Properties predicted by machine learning

Al2La5Sb in R-3m, no. 166
functional: ML-DFT-r2SCAN
colour parameter L*: 79

Y5Fe2In in I4/mcm
functional: ML-DFT-r2SCAN
colour parameter L*: 78

AlCeCu2 in Fm-3m, no. 225
functional: ML-DFT-r2SCAN
colour parameter L*: 77

Cu3ScTi2 in P4/mmm, no. 123
functional: ML-DFT-r2SCAN
colour parameter L*: 72

AgBa3Hf3Pt3 in P2/m, no. 10
functional: ML-DFT-r2SCAN
colour parameter L*: 74

Si2YZn2 in Fmm2, no. 42
functional: ML-DFT-r2SCAN
colour parameter L*: 79

Ba4NbN in P2/m
functional: ML-r²SCAN+rVV10
colour parameter L*: 72

AuInNi2 in P4/mmm, no. 123
functional: ML-DFT-r2SCAN
colour parameter L*: 79